Machine-learned estimates follow: all values approximate what the named method would give, and none is a calculation or measurement. Some random noise has been added.

With the ML-predicted HSE06 hybrid DFT functional, the pair binding energy for neutral pair from neutral constituents (positive = bound) for Pt on Sn's site next to Si on Sn's site in alpha-SnO (P4/nmm) works out to 1.8 eV.
Entry for Sb on Ge's site next to interstitial Zr in zinc-blende SiGe (F-43m, an ordered alloy): ML-predicted HSE06 hybrid DFT binding energy (positive if they attract) (between neutral defects) = about 0.36 eV.
When the complex formed by substitutional Cu on the Si site and interstitial Al (Cu_Si–Al_i) in zinc blende SiGe (ordered alloy) is treated with ML-predicted HSE06 hybrid DFT, the E_b (neutral pair from neutral constituents, energy cost of separating the pair) is 2.7 eV.
The ML-predicted HSE06 hybrid DFT functional places the pairing energy (neutral defects, energy released on pairing) for the Ta-H pair (Ta_Si–H_Ge) in zinc-blende Si0.5Ge0.5 (ordered alloy phase) at about 3.23 eV.
What does ML-predicted HSE06 hybrid DFT give for the complex binding energy for neutral pair from neutral constituents (energy released on pairing) of Cu on B's site next to interstitial Ta in cubic BAs (F-43m)? 2.78 eV.
